At the ML-r²SCAN+rVV10 level, amorphous Si56Ba34Ti10 oxide (remark: a learned potential made the glass) shows a mass density of 3.7 g/cm³.
According to ML-r²SCAN+rVV10, amorphous Te59Bi41 oxide (remark: a learned potential made the glass) has a mass density of 6.8 g/cm³.
According to ML-r²SCAN+rVV10, amorphous Sn$_{0.77}$In$_{0.17}$Si$_{0.06}$O$_{1.915}$ (remark: a learned potential made the glass) has a mass density of 6.4 g/cm³.
According to ML-r²SCAN+rVV10, amorphous B$_{0.75}$La$_{0.13}$Ga$_{0.12}$O$_{1.5}$ (remark: a learned potential made the glass) has a mass density of 3.2 g/cm³.
At the ML-r²SCAN+rVV10 level, amorphous Nb$_{0.55}$Al$_{0.45}$O$_{2.05}$ (remark: a learned potential made the glass) shows a mass density of 4.0 g/cm³.
According to ML-r²SCAN+rVV10, amorphous Hf$_{0.51}$Si$_{0.43}$Zr$_{0.06}$O$_{2}$ (remark: a learned potential made the glass) has a mass density of 5.9 g/cm³.
At the ML-r²SCAN+rVV10 level, amorphous Zr73Se19Nb6Al2 oxide (remark: a learned potential made the glass) shows a mass density of 5.2 g/cm³.
According to ML-r²SCAN+rVV10, amorphous Si$_{0.57}$B$_{0.43}$O$_{x}$N$_{y}$ (N/(N+O) = 0.39) (remark: a learned potential made the glass) has a mass density of 2.3 g/cm³.
According to ML-r²SCAN+rVV10, amorphous P$_{0.52}$Al$_{0.48}$O$_{2.02}$ (remark: a learned potential made the glass) has a mass density of 2.6 g/cm³.
At the ML-r²SCAN+rVV10 level, amorphous Ba$_{0.66}$Ta$_{0.34}$O$_{1.51}$ (remark: a learned potential made the glass) shows a mass density of 6.2 g/cm³.
At the ML-r²SCAN level, amorphous Co$_{31}$Hf$_{28}$Nb$_{19}$Y$_{22}$ (remark: a learned potential made the glass) shows a mass density of 9.0 g/cm³.
At the ML-r²SCAN+rVV10 level, amorphous Al47Nb33Hf20 oxide (remark: a learned potential made the glass) shows a mass density of 5.1 g/cm³.
At the ML-r²SCAN+rVV10 level, amorphous As2Te27Se71 (remark: a learned potential made the glass) shows a mass density of 4.7 g/cm³.
According to ML-r²SCAN, amorphous Ni$_{54}$W$_{46}$ (remark: a learned potential made the glass) has a mass density of 14.9 g/cm³.
At the ML-r²SCAN+rVV10 level, amorphous Al$_{0.71}$Si$_{0.21}$Mg$_{0.08}$O$_{1.565}$ (remark: a learned potential made the glass) shows a mass density of 3.0 g/cm³.
According to ML-r²SCAN+rVV10, amorphous Ge$_{0.8}$Lu$_{0.17}$Si$_{0.03}$O$_{x}$N$_{y}$ (N/(N+O) = 0.36) (remark: a learned potential made the glass) has a mass density of 5.4 g/cm³.